Values estimated by a neural network for possibly hypothetical materials (not calculations)

According to ML-r2SCAN + spin-orbit coupling, Be2PAs (Cm) has a VB spin splitting of 0.07 meV.

At the ML-r2SCAN + spin-orbit coupling level, Na2SrZrF8 (R3m) shows a VB spin splitting of 0.07 meV.

At the ML-r2SCAN + spin-orbit coupling level, Cs₁₅Al₃Tl₂S₂₂ (P2₁/m, no. 11) shows a VB spin splitting of 0.00 meV.

According to ML-r2SCAN + spin-orbit coupling, RbIF₆ (R3̄, no. 148) has a VB spin splitting of 0.00 meV.

At the ML-r2SCAN + spin-orbit coupling level, BeGaAlTe₂Se₂ (C2, no. 5) shows a VB spin splitting of 0.47 meV.

According to ML-r2SCAN + spin-orbit coupling, KMnN (R3m, no. 160) has a VB spin splitting of 0.12 meV.

At the ML-r2SCAN + spin-orbit coupling level, ordered W₀.₈₇₅Mo₀.₁₂₅Se₂ (P6̄m2, no. 187) shows a VB spin splitting of 5.67 meV.

According to ML-r2SCAN + spin-orbit coupling, AsP₂AuO₉ (P4̄m2, no. 115) has a VB spin splitting of 0.09 meV.

At the ML-r2SCAN + spin-orbit coupling level, Sr₂InAsO₅ (Ima2, no. 46) shows a VB spin splitting of 0.02 meV.

At the ML-r2SCAN + spin-orbit coupling level, ordered Cs₁.₂Rb₁.₈VSe₄ (Pnma, no. 62) shows a VB spin splitting of 0.00 meV.

At the ML-r2SCAN + spin-orbit coupling level, C12H26Br2V2O2 (P-1) shows a VB spin splitting of 0.00 meV.

At the ML-r2SCAN + spin-orbit coupling level, Ca2Al3Ga3O11 (P21) shows a VB spin splitting of 0.10 meV.

According to ML-r2SCAN + spin-orbit coupling, Sr3AsN (Pnma) has a VB spin splitting of 0.00 meV.

At the ML-r2SCAN + spin-orbit coupling level, Rb2K5O2Cl3 (I4/mmm) shows a VB spin splitting of 0.00 meV.

According to ML-r2SCAN + spin-orbit coupling, NaInO2 (R-3m) has a VB spin splitting of 0.00 meV.

At the ML-r2SCAN + spin-orbit coupling level, NaAgC₂ (P4/mmm, no. 123) shows a VB spin splitting of 0.00 meV.

According to ML-r2SCAN + spin-orbit coupling, MgC₂Se₂O₆F₆ (R3̄, no. 148) has a VB spin splitting of 0.00 meV.

At the ML-r2SCAN + spin-orbit coupling level, ordered AgBTe₀.₅S₁.₅ (Imm2, no. 44) shows a VB spin splitting of 32.37 meV.

At the ML-r2SCAN + spin-orbit coupling level, SrGaAlS₄ (P4/nbm, no. 125) shows a VB spin splitting of 0.00 meV.

At the ML-r2SCAN + spin-orbit coupling level, Cs₂Cr₄Se₇ (P3̄m1, no. 164) shows a VB spin splitting of 0.00 meV.

At the ML-r2SCAN + spin-orbit coupling level, Cu₂CdCoTe₂S₂ (C2, no. 5) shows a VB spin splitting of 6.89 meV.

According to ML-r2SCAN + spin-orbit coupling, ordered CaSe₀.₅S₀.₅ (Fm3̄m, no. 225) has a VB spin splitting of 0.00 meV.

At the ML-r2SCAN + spin-orbit coupling level, RbKPdTe2 (Imm2) shows a VB spin splitting of 20.10 meV.

According to ML-r2SCAN + spin-orbit coupling, N5H7FO4 (P21/c) has a VB spin splitting of 0.00 meV.